GdSi2O4 (C2/c)
functional: ML-r2SCAN+U
energy separation to the next valence band of the same spin: 0.101 eV